These calculated values have been blurred a little, so none is exact

* 4H-SiC, P incorporated on the C sublattice neighboring an O interstitial (P(C)–Oᵢ): approximate hybrid DFT (HSE06) (remark: P_C–O_i(+1) is lower with its parts further apart) pair binding energy (Fermi level at the valence band maximum, positive means attraction) -0.26 eV
* Si, Au substitutional neighboring a Bi substitutional (Au(Si)–Bi(Si)): approximate hybrid DFT (HSE06) pair binding energy (Au(Si)⁰ + Bi(Si)⁺ ⇌ (Au(Si)–Bi(Si))⁺, positive means attraction) 0.46 eV